Surrogate-model predictions

Nb(110) on Sb2O3(100) (valentinite structure) was studied in ML-r2SCAN+rVV10 (remark: this method failed a lab check: a work of adhesion's change between two substrates), where its work of separation equals 0.81 J m⁻².
a film of hexagonal Hf5Ge3(0001) on cubic Si(111) was studied in ML-r2SCAN+rVV10 (remark: this method failed a lab check: work of separation), where its work of separation equals 3.27 J m⁻².
Within ML-r2SCAN+rVV10, P63/mmc Dy(0001) on P63/mmc VP(10-10) is found to have a work of separation of 3.21 J m⁻².
Within ML-r2SCAN+rVV10, a film of orthorhombic RbO(001) on cubic KZnF3(100) is found to have a work of separation of 0.44 J m⁻².
Within ML-r2SCAN+rVV10, a film of cubic CoSi2(110) on cubic AlP(100) (remark: this method failed a lab check: work of separation) is found to have a work of separation of 2.2 J m⁻².
a film of hexagonal Nb2AlC(0001) on tetragonal Pd4Se(001) was studied in ML-r2SCAN+rVV10, where its work of separation equals 5.1 J m⁻².
a film of cubic Ir(100) on orthorhombic Ag2SiO3(010) was studied in ML-r2SCAN+rVV10 (remark: this method failed a lab check: work of separation), where its work of separation equals 2.29 J m⁻².
Within ML-r2SCAN+rVV10, a film of cubic RuAl(100) on chalcopyrite MgGeP2(101) (remark: this method failed a lab check: work of separation) is found to have a work of separation of 4.48 J m⁻².
Within ML-r2SCAN+rVV10, TiN(001) in contact with NbC(001) (remark: this method has passed no lab check, and failed one on pairs that react) is found to have a work of separation of 1.32 J m⁻².
F-43m GaSb(110) on R-3m CuCrO2(1-102) was studied in ML-r2SCAN+rVV10, where its work of separation equals 0.9 J m⁻².
P63/mmc Mg(0001) on Ima2 Ca2Ga2O5(110) was studied in ML-r2SCAN+rVV10 (remark: this method failed a lab check: work of separation), where its work of separation equals 1.36 J m⁻².
Within ML-r2SCAN+rVV10, a film of tetragonal Si3Ge(112) [diamond structure (110)] on cubic YNiBi(110) is found to have a work of separation of 1.96 J m⁻².